These calculated values have been blurred a little, so none is exact.

This section concerns GaTe/MoSTe bilayer (remark: this method failed a lab check: barrier for holes), whose VBM of MoSTe relative to GaTe in approximate r²SCAN+rVV10 with HSE06 band edges is 0.7 eV.
The VBM of phosphorene relative to BN obtained with approximate r²SCAN+rVV10 with HSE06 band edges for BN/phosphorene bilayer (remark: this method failed a lab check: barrier for holes) is 1.51 eV.
In the case of Bi2Te3/In2Se3-oct bilayer (remark: this method failed a lab check: barrier for holes), the VBM of In2Se3-oct relative to Bi2Te3 from approximate r²SCAN+rVV10 with HSE06 band edges is -1.10 eV.
This section concerns Mo0.5W0.5Te2 on PtSeS (remark: this method failed a lab check: barrier for holes), whose VBM of PtSeS relative to Mo0.5W0.5Te2 in approximate r²SCAN+rVV10 with HSE06 band edges is about -1.27 eV.
The predicted VBM of BiTeCl relative to PtSe2 for PtSe2/BiTeCl bilayer (remark: this method failed a lab check: barrier for holes), using approximate r²SCAN+rVV10 with HSE06 band edges, is -1.56 eV.
In approximate r²SCAN+rVV10 with HSE06 band edges, the VBM of LaOCl relative to InOCl associated with InOCl/LaOCl bilayer (remark: this method failed a lab check: barrier for holes) is about 0.8 eV.
Here the VBM of HfS2 relative to Mo0.25W0.75Te2 for W0.75Mo0.25Te2/HfS2 bilayer (remark: unreliable, as it has next to no gap; this method failed a lab check: barrier for holes) is given by approximate r²SCAN+rVV10 with HSE06 band edges as about -2.0 eV.
Question: For MoSTe/phosphorene bilayer (remark: this method failed a lab check: barrier for holes), what is the VBM of phosphorene relative to MoSTe in approximate r²SCAN+rVV10 with HSE06 band edges? Answer: about -0.39 eV.
The value we adopt for the approximate r²SCAN+rVV10 with HSE06 band edges VBM of InSe relative to PtS2 of PtS2/InSe bilayer (remark: this method failed a lab check: barrier for holes) is 0.8 eV.
The predicted VBM of HfSe2 relative to Mo0.25W0.75Te2 for W0.75Mo0.25Te2/HfSe2 bilayer (remark: unreliable, as it has next to no gap; this method failed a lab check: barrier for holes), using approximate r²SCAN+rVV10 with HSE06 band edges, is about -1.01 eV.
The short answer is that the approximate r²SCAN+rVV10 with HSE06 band edges VBM of MoTeS relative to PtSTe for PtSTe on MoTeS (remark: this method failed a lab check: barrier for holes) is about -0.65 eV.
According to approximate r²SCAN+rVV10 with HSE06 band edges, the VBM of SnO relative to InOCl for InOCl/SnO bilayer (remark: this method failed a lab check: barrier for holes) equals about 2.5 eV.
Modelling PtSSe/PtTeSe bilayer (remark: this method failed a lab check: barrier for holes) with approximate r²SCAN+rVV10 with HSE06 band edges, one finds that the VBM of PtTeSe relative to PtSSe is 0.42 eV.
According to approximate r²SCAN+rVV10 with HSE06 band edges, the VBM of ZrS3 relative to GaTe for GaTe/ZrS3 bilayer (remark: this method failed a lab check: barrier for holes) equals -0.9 eV.
The approximate r²SCAN+rVV10 with HSE06 band edges result for the VBM of MoSSe relative to GeH of GeH/MoSSe bilayer (remark: this method failed a lab check: barrier for holes) is -0.24 eV.
Within the approximate r²SCAN+rVV10 with HSE06 band edges approximation, the VBM of phosphorene relative to SnS2 for SnS2/phosphorene bilayer (remark: unreliable, as it has next to no gap; this method failed a lab check: barrier for holes) takes the value about 2.0 eV.
